Note: every value here is a machine-learned estimate of the named method's result; none was calculated or measured. Some random noise has been added.

For the Sb-on-Si substitution located at the Si(111)/Os (hcp) boundary (remark: an idealized interface), the ML-predicted r2SCAN bulk-to-interface transfer energy (dopant energy at the best interface site minus that in the semiconductor) is -1.1 eV.
If you need the binding energy (positive if they attract) (between neutral defects) for a pair made of Fe substituting for Cu and Zn in an interstitial position (Fe_Cu–Zn_i) in cuprite dicopper oxide, ML-predicted HSE06 gives 1.5 eV.
If ML-predicted HSE06 is used for Br on O's site next to Na on Mg's site in MgO (Fm-3m), the resulting binding energy of the complex for neutral pair from neutral constituents (energy cost of separating the pair) is about 5.70 eV.
System: one Mo atom in an interstitial position at the interface of Ge(110) with an overlayer of YIn (remark: an idealized interface); functional: ML-predicted r2SCAN; interface segregation energy (lowest-energy interface site minus semiconductor bulk site): -2.5 eV.
Based on ML-predicted HSE06, the binding energy for neutral defects (energy released on pairing) for a Si–In defect pair (Si_S–In_Mo) in 2H-MoS₂ is estimated at 0.5 eV.
Using ML-predicted HSE06, we find that the pair binding energy (neutral defects, isolated defects minus complex) for S on O's site next to interstitial O in β-Ga2O3 (C2/m) is about 0.4 eV.
When the Cu(111)/WSi2(001) interface with Cr at an areal density of 13.4 nm^-2 (remark: this method has passed no lab check, and failed one on pairs that react) is treated with ML-predicted r²SCAN+rVV10, the work of separation (relaxed, with the impurity staying on whichever surface gives the lower energy) is 3.95 J/m2.
Result for a complex of substitutional copper on the germanium site and substitutional boron on the germanium site in zinc-blende SiGe (an ordered alloy), ML-predicted HSE06 level, pair binding energy (neutral defects, isolated defects minus complex): 0.1 eV.
Our ML-predicted HSE06 estimate of the interstitial trapping energy (energy before capture minus energy after, neutral charge states throughout) for Nb at an interstitial site attached to a single Te3V defect in diamond-cubic germanium (No. 227) is 1.9 eV.
The ML-predicted r2SCAN value of the interface segregation energy (lowest-energy interface site minus semiconductor bulk site) for the Sc_i defect at the junction of Ta and Ge(110) (remark: an idealized interface) is -3.10 eV.
The short answer is that the ML-predicted r2SCAN impurity-modified work of separation for Cu(111) on LiF(110) with 0.60 ML of H trapped beneath the film (remark: not checked against measurements) is about 0.2 J/m2.
The ML-predicted HSE06 functional places the total vacancy-dopant binding energy for a dopant-vacancy complex of composition In2Be2V in diamond cubic Si (remark: all defects neutral) at about 6.2 eV.
ML-predicted r2SCAN | the Cu(111)/WSi2(001) boundary decorated with 7.3e14 F atoms per square centimetre (remark: not checked against measurements) | work of separation after relaxation | 0.0 J/m2
For reference, the ML-predicted HSE06 pairing energy for neutral pair from neutral constituents (energy released on pairing) for the Ni$_{\mathrm{i}}$–Fe$_{\mathrm{i}}$ pair in hafnium silicate (HfSiO$_{4}$) (#141) is 0.8 eV.
The value we adopt for the ML-predicted HSE06 interstitial detachment energy (cost of moving the added interstitial far from the cluster, all species neutral) of the C_i defect bound to a complex of one vacancy and three Bi on adjoining lattice sites in diamond cubic Si (Fd-3m) is about 1.4 eV.
